| Compound | Method | Remark | ρ [g/cm3] |
|---|---|---|---|
| amorphous La72Ni28 oxide | ML-r2SCAN+rVV10 | a learned potential made the glass | 6.19 |
| Y2O3-Bi2O3 glass (molar ratio 69:31) | ML-r2SCAN+rVV10 | a learned potential made the glass | 6.36 |
| Fe48B23Ir16Ta13 glass | ML-DFT (r2SCAN) | a learned potential made the glass | 11.63 |
| Hf0.6K0.4O0.95N0.3 glass | ML-r2SCAN+rVV10 | a learned potential made the glass | 7.12 |
| amorphous Mg40Zr37Zn23 oxide | ML-r2SCAN+rVV10 | a learned potential made the glass | 4.67 |
| amorphous Al82Ta18 oxide | ML-r2SCAN+rVV10 | a learned potential made the glass | 4.50 |
| W52Ni37Mg11 glass | ML-DFT (r2SCAN) | a learned potential made the glass | 14.09 |
| Hf0.69Ti0.31O1.69N0.21 glass | ML-r2SCAN+rVV10 | a learned potential made the glass | 8.06 |